Predictions of a model fitted to DFT for materials that may not exist (not first-principles results):

## In2Ga3P3O3 (Pmm2)
ML-r²SCAN results
CBM effective mass: 0.17 mₑ